1. interface of Zn0.125Cd0.8125Mg0.0625Te with Hg0.625Cd0.375Te on a (110) CdTe substrate: ML-HSE06 with spin–orbit coupling (remark: this method failed a lab check) barrier height for electrons going from Zn0.125Cd0.8125Mg0.0625Te to Hg0.625Cd0.375Te -0.8 eV
2. interface of GaAs with GaAs0.875P0.125 on a (001) Si0.875Ge0.125 substrate: ML-HSE06 with spin–orbit coupling (remark: this method failed a lab check) barrier height for electrons going from GaAs to GaAs0.875P0.125 0.1 eV
3. interface of MgS0.8125Se0.1875 with Si0.25Ge0.75 on a (001) In0.625Al0.375As substrate: ML-HSE06 with spin–orbit coupling (remark: this method failed a lab check) barrier height for electrons going from MgS0.8125Se0.1875 to Si0.25Ge0.75 -0.7 eV
4. InAs/Al0.0625Ga0.9375As0.875Sb0.125 on AlAs0.8125P0.1875(001): ML-HSE06 with spin–orbit coupling (remark: this method failed a lab check) barrier height for electrons going from InAs to Al0.0625Ga0.9375As0.875Sb0.125 0.6 eV
5. interface of GaP with AlAs on a (001) GaP substrate: ML-HSE06 with spin–orbit coupling (remark: this method failed a lab check) barrier height for electrons going from GaP to AlAs -0.5 eV
6. interface of AlAs0.375P0.625 with GaAs0.4375P0.5625 on a (001) GaAs substrate: ML-HSE06 with spin–orbit coupling (remark: this method failed a lab check) barrier height for electrons going from AlAs0.375P0.625 to GaAs0.4375P0.5625 0.4 eV
7. interface of CdSe with MgS0.8125Te0.1875 on a (001) InP substrate: ML-HSE06 with spin–orbit coupling (remark: this method failed a lab check) barrier height for electrons going from CdSe to MgS0.8125Te0.1875 1.4 eV
8. interface of Al0.3125Ga0.6875P with ZnS0.8125Te0.1875 on a (001) GaP substrate: ML-HSE06 with spin–orbit coupling (remark: this method failed a lab check) barrier height for electrons going from Al0.3125Ga0.6875P to ZnS0.8125Te0.1875 0.1 eV
9. interface of In0.4375Ga0.5625As0.75Sb0.25 with Hg0.5Cd0.5Se0.625Te0.375 on a (110) Ge substrate: ML-HSE06 with spin–orbit coupling (remark: this method failed a lab check) barrier height for electrons going from In0.4375Ga0.5625As0.75Sb0.25 to Hg0.5Cd0.5Se0.625Te0.375 -0.6 eV
10. In0.375Ga0.625As0.75P0.25/In0.0625Al0.9375As0.875Sb0.125 on InP(001): ML-HSE06 with spin–orbit coupling (remark: this method failed a lab check) barrier height for electrons going from In0.375Ga0.625As0.75P0.25 to In0.0625Al0.9375As0.875Sb0.125 0.6 eV
11. interface of Ge with Si0.21875Ge0.6875Sn0.09375 on a (001) Si0.03Ge0.97 substrate: ML-HSE06 with spin–orbit coupling (remark: this method failed a lab check) barrier height for electrons going from Ge to Si0.21875Ge0.6875Sn0.09375 0.0 eV
12. interface of Hg0.3125Zn0.6875Te with InSb on a (001) GaAs0.3125Sb0.6875 substrate: ML-HSE06 with spin–orbit coupling (remark: this method failed a lab check) barrier height for electrons going from Hg0.3125Zn0.6875Te to InSb -0.4 eV
13. interface of Zn0.75Cd0.25S0.8125Se0.1875 with GaAs on a (001) GaAs substrate: ML-HSE06 with spin–orbit coupling (remark: this method failed a lab check) barrier height for electrons going from Zn0.75Cd0.25S0.8125Se0.1875 to GaAs 0.0 eV
14. interface of In0.25Ga0.75As0.625Sb0.375 with AlAs0.25Sb0.75 on a (001) In0.7Al0.3As substrate: ML-HSE06 with spin–orbit coupling (remark: this method failed a lab check) barrier height for electrons going from In0.25Ga0.75As0.625Sb0.375 to AlAs0.25Sb0.75 0.8 eV
15. interface of AlAs0.125Sb0.875 with In0.3125Al0.1875Ga0.5P on a (001) CdTe substrate: ML-HSE06 with spin–orbit coupling (remark: this method failed a lab check) barrier height for electrons going from AlAs0.125Sb0.875 to In0.3125Al0.1875Ga0.5P -0.8 eV
16. Al0.3125Ga0.6875Sb/In0.5Al0.5As0.5625Sb0.4375 on GaSb(001): ML-HSE06 with spin–orbit coupling (remark: this method failed a lab check) barrier height for electrons going from Al0.3125Ga0.6875Sb to In0.5Al0.5As0.5625Sb0.4375 -0.4 eV
17. Mg0.0625Zn0.9375O/In0.25Al0.75N on Al0.375Ga0.625N(0001): ML-HSE06 with spin–orbit coupling (remark: this method failed a lab check) barrier height for electrons going from Mg0.0625Zn0.9375O to In0.25Al0.75N 0.3 eV
18. In0.125Ga0.875As0.3125Sb0.6875/In0.625Ga0.375As on InP(001): ML-HSE06 with spin–orbit coupling (remark: this method failed a lab check) barrier height for electrons going from In0.125Ga0.875As0.3125Sb0.6875 to In0.625Ga0.375As -0.6 eV
19. interface of Hg0.375Zn0.625S0.25Te0.75 with In0.75Al0.25As0.5P0.5 on a (001) ZnSe substrate: ML-HSE06 with spin–orbit coupling (remark: this method failed a lab check) barrier height for electrons going from Hg0.375Zn0.625S0.25Te0.75 to In0.75Al0.25As0.5P0.5 0.1 eV
20. Al0.4375Ga0.5625Sb/AlAs0.125Sb0.875 on GaAs(001): ML-HSE06 with spin–orbit coupling (remark: this method failed a lab check) barrier height for electrons going from Al0.4375Ga0.5625Sb to AlAs0.125Sb0.875 -0.1 eV
21. In0.5Ga0.5As/In0.625Al0.375P on In0.125Ga0.875As(001): ML-HSE06 with spin–orbit coupling (remark: this method failed a lab check) barrier height for electrons going from In0.5Ga0.5As to In0.625Al0.375P 0.7 eV
22. interface of Al0.5Ga0.5As0.625Sb0.375 with In0.8125Al0.1875P on a (001) InP substrate: ML-HSE06 with spin–orbit coupling (remark: this method failed a lab check) barrier height for electrons going from Al0.5Ga0.5As0.625Sb0.375 to In0.8125Al0.1875P -0.3 eV
23. interface of Zn0.1875Cd0.8125Se with Al0.125Ga0.875As0.1875Sb0.8125 on a (001) Zn0.375Cd0.625Se substrate: ML-HSE06 with spin–orbit coupling (remark: this method failed a lab check) barrier height for electrons going from Zn0.1875Cd0.8125Se to Al0.125Ga0.875As0.1875Sb0.8125 0.7 eV
24. interface of In0.625Ga0.375As with In0.1875Al0.8125As0.5Sb0.5 on a (110) InP substrate: ML-HSE06 with spin–orbit coupling (remark: this method failed a lab check) barrier height for electrons going from In0.625Ga0.375As to In0.1875Al0.8125As0.5Sb0.5 0.9 eV